Estimated by a model fitted to DFT

monoclinic HfO2 (space group P21/c), In in place of one Hf atom beside I on the O site by estimated HSE06 → reaction energy gain for I_O(+3) + In_Hf(-1) → I_O–In_Hf(+2) 1.43 eV
bulk 2H-WSe2, Hf substituting for W next to a Sc atom occupying a W site by ML-estimated HSE06 (remark: shallow levels aren't counted) → transition level for 0/-1 relative to the VBM 0.18 eV
zinc-blende ZnTe, diffusing Al interstitials in the +1 charge state by surrogate r2SCAN → diffusion barrier 0.99 eV
beta-Si3N4 (space group P63/m), Hf on Si's site next to a vacancy of Si by ML-predicted HSE06 → binding energy associated with Hf_Si(0) + v_Si(-3) → Hf_Si–v_Si(-3) 1.29 eV